ML estimates for materials that may not exist.

With ML-r²SCAN, we obtain for tetragonal Cr-Ir compound CrIr₂ (space group I4/mmm, No. 139) an intraband plasma frequency of 5.47 eV.
Calculations on amorphous La₀.₉Lu₀.₁O₁.₅/Si₃Ge with ML-r²SCAN with hybrid band edges (remark: a learned potential made the glass; this method failed a lab check) yield an electron tunneling barrier of 2.03 eV.
Calculations on In0.8125Al0.1875As0.8125Sb0.1875/In0.1875Al0.8125As0.6875Sb0.3125 on GaSb(001) with ML-HSE06 + spin-orbit coupling (remark: this method failed a lab check) yield a valence band offset (In₀.₈₁₂₅Al₀.₁₈₇₅As₀.₈₁₂₅Sb₀.₁₈₇₅ relative to In₀.₁₈₇₅Al₀.₈₁₂₅As₀.₆₈₇₅Sb₀.₃₁₂₅) of 0.05 eV.
Calculations on the cubic Cr-In-Ga compound Cr₆InGa (211) surface (space group Pm3̄m, No. 221) with an ML model of the study of adsorption in HSE06+D4 (starting from r²SCAN's structures) yield an energy of adsorption of OH from the D4-corrected HSE06 hybrid functional of -1.43 eV.
Calculations on a neutral V_Sr center in orthorhombic strontium arsenide SrAs (space group Pbca, No. 61) (Sr-rich) with ML-r²SCAN yield an E_f of 3.86 eV.
With ML-r²SCAN, we obtain for the tetragonal Tc-Pd compound TcPd₄ (121) surface (space group I4/m, No. 87) a surface formation energy of 1.71 J/m^2.
With ML-r²SCAN+rVV10 with HSE06 band edges, we obtain for Pm-3m ScPd3(100) on Fm-3m NaF(100) (remark: this method failed a lab check) a Schottky barrier Φ_n of 2.19 eV.
With ML-r²SCAN+rVV10, we obtain for Rb3AuPo (space group P63/m) an incompressibility of 12.8 GPa.